Rough figures, taken from calculations and perturbed at random

With approximate DFT-HSE06, we obtain for substitutional C on the O site paired with substitutional La on the Al site in sapphire (alumina) (remark: C_O–La_Al(+4) may not be converged; the host may rearrange around C_O–La_Al(+2); the host may rearrange around C_O–La_Al(+4)) a transition level ε(4+/2+) measured from the VBM of 1.87 eV. Calculations on substitutional C on the N site paired with a vacant Al site in aluminum nitride (AlN) with approximate DFT-HSE06 (remark: C_N–v_Al(+4) can rearrange into a lower defect; C_N–v_Al(+4) may not be converged; C_N–v_Al(+3) can rearrange into a lower defect; C_N–v_Al(+3) may not be converged; C_N–v_Al can rearrange into a lower defect) yield a transition level ε(4+/3+) measured from the VBM of 0.62 eV. Calculations on a vacant Al site paired with a H interstitial in rhombohedral lanthanum aluminate with approximate DFT-HSE06 (remark: the host may rearrange around v_Al–H_i(0)) yield a transition level ε(0/2-) measured from the VBM of 1.58 eV. Calculations on Au on a lattice site paired with In on a lattice site in silicon (Si) with approximate DFT-HSE06 (remark: at or just beyond a band edge in HSE06) yield a transition level ε(2+/1+) measured from the VBM of -0.25 eV. With approximate DFT-HSE06, we obtain for substitutional C on the Si site in beta-silicon nitride a transition level ε(1+/0) measured from the VBM of 0.31 eV. With approximate DFT-HSE06, we obtain for a vacant Si site in zinc-blende Si<sub>0.5</sub>Ge<sub>0.5</sub> [F-43m] (ordered arrangement of the alloy atoms) (remark: at or just beyond a band edge in HSE06) a transition level ε(2+/1+) measured from the VBM of 0.4 eV. Calculations on substitutional Sc on the Hf site paired with substitutional Y on the Hf site in monoclinic ordered Hf<sub>0.5</sub>Zr<sub>0.5</sub>O<sub>2</sub> [Pc] (ordered arrangement of the alloy atoms) with approximate DFT-HSE06 yield a transition level ε(0/2-) measured from the VBM of 1.31 eV. With approximate DFT-HSE06, we obtain for substitutional N on the O site paired with substitutional Nb on the Hf site in monoclinic hafnium oxide [P2<sub>1</sub>/c] (remark: N_O–Nb_Hf(+6) may not be converged) a transition level ε(6+/5+) measured from the VBM of 0.4 eV. Calculations on Be on B's site next to a vacancy of B in cubic BAs [F-43m] with approximate DFT-HSE06 yield a transition level ε(1-/2-) measured from the VBM of 0.61 eV. Calculations on substitutional Cl on the S site paired with substitutional Cl on the S site in 2H-tungsten disulfide [P6<sub>3</sub>/mmc] with approximate DFT-HSE06 yield a transition level ε(1+/0) measured from the VBM of 1.61 eV. Calculations on substitutional Se on the As site paired with substitutional Te on the As site in gallium arsenide (GaAs) with approximate DFT-HSE06 (remark: the host may rearrange around Se_As–Te_As(0); at or just beyond a band edge in HSE06) yield a transition level ε(2+/0) measured from the VBM of 1.42 eV. With approximate DFT-HSE06, we obtain for P on a lattice site paired with Si on a lattice site in cubic carbon (C) [Fd-3m] a transition level ε(1+/1-) measured from the VBM of 4.49 eV. With approximate DFT-HSE06, we obtain for substitutional As on the Si site paired with substitutional F on the C site in 4H-silicon carbide (remark: at or just beyond a band edge in HSE06) a transition level ε(0/1-) measured from the VBM of 3.38 eV. Calculations on substitutional Al on the Y site paired with substitutional N on the O site in cubic yttrium oxide with approximate DFT-HSE06 yield a transition level ε(4+/3+) measured from the VBM of 1.25 eV. Calculations on substitutional Cl on the S site in zinc-blende ZnS [F-43m] with approximate DFT-HSE06 (remark: the host may rearrange around Cl_S(-1); at or just beyond a band edge in HSE06) yield a transition level ε(1+/1-) measured from the VBM of 3.22 eV. With approximate DFT-HSE06, we obtain for substitutional N on the O site paired with a vacant O site in tetragonal hafnium silicate (HfSiO<sub>4</sub>) [I4<sub>1</sub>/amd] a transition level ε(1+/1-) measured from the VBM of 3.83 eV.